Estimates, from a fitted model

For each compound: ML-estimated heat of formation [eV/atom]; ML-estimated indentation hardness [HV]
Zr5Ga3 (space group P63/mcm, no. 193) -0.58 770
Bi3S4Cl -0.48 100
Na6NCl3 -1.28 150
CsVSbIO7 -1.73 390
KTlI4 -0.77 41
S2MoO7 -1.46 270
La5As3 -1.30 330
Gd2NbGaO7 -3.23 1000